Predictions of a model fitted to DFT for known or invented materials (not first-principles results)

With ML-r2SCAN, we obtain for CoAg₂₀Ru₃Pt₁₆ (No. 123) a shear modulus G of 52 GPa. Calculations on a neutral Al vacancy in YAl3SiC4 (I4/m) (Al-rich) with ML-r2SCAN yield a formation energy E_f of 4.47 eV.